Surrogate-model predictions

Within ML-r2SCAN+rVV10, the body-centered tetragonal In(101)/hexagonal Mg(10-11) interface is found to have a separation work of 1.35 J/m2. the A15 Cr3Si(111)/hexagonal Pd2Si(0001) interface was studied in ML-r2SCAN+rVV10, where its separation work equals 4.92 J/m2. Within ML-r2SCAN+rVV10, the cubic PrB6(111)/tetragonal Sn(101) interface is found to have a separation work of 1.01 J/m2. the hexagonal LaCu2(10-11)/cubic ScB12(100) interface was studied in ML-r2SCAN+rVV10, where its separation work equals 3.07 J/m2. the cubic Bi4Si3O12(100)/rhombohedral KLaO2(10-14) interface was studied in ML-r2SCAN+rVV10, where its separation work equals 0.57 J/m2. Within ML-r2SCAN+rVV10, Immm CsS(011) on Pnna BiTaO4(010) is found to have a separation work of 0.69 J/m2. Within ML-r2SCAN+rVV10, the trigonal AgScSe2(10-10)/cubic GaP(111)B interface is found to have a separation work of 0.99 J/m2. Pm-3m Ni3Ge(100) on P63/mmc BaNiO3(11-20) was studied in ML-r2SCAN+rVV10 (remark: this method failed a lab check: work of separation), where its separation work equals 2.06 J/m2. the rhombohedral CuRhO2(10-14)/trigonal AgScSe2(10-10) interface was studied in ML-r2SCAN+rVV10, where its separation work equals 2.45 J/m2. P63/mmc Pm(0001) on I41/amd SrCu2O2(101) was studied in ML-r2SCAN+rVV10 (remark: this method failed a lab check: work of separation), where its separation work equals 1.8 J/m2. Within ML-r2SCAN+rVV10, Fm-3m Ir(100) on Pnma Sb2S3(101) (remark: this method failed a lab check: work of separation) is found to have a separation work of 3.12 J/m2. Within ML-r2SCAN+rVV10, Fd-3m Si(100) on I41/a CaZnF4(001) is found to have a separation work of 1 J/m2. Within ML-r2SCAN+rVV10, the hexagonal SrAg5(10-10)/tetragonal BaHI(001) interface (remark: this method failed a lab check: work of separation) is found to have a separation work of 0.37 J/m2. the tetragonal CoPt(001)/hexagonal Pt2Si3(10-10) interface was studied in ML-r2SCAN+rVV10, where its separation work equals 4.01 J/m2. the tetragonal SrS2(100)/tetragonal Cu2HgSiTe4(103) interface was studied in ML-r2SCAN+rVV10, where its separation work equals 0.69 J/m2. Within ML-r2SCAN+rVV10, the cubic LuS(100)/cubic SnF3(100) interface (remark: this method failed a lab check: work of separation) is found to have a separation work of 2.42 J/m2.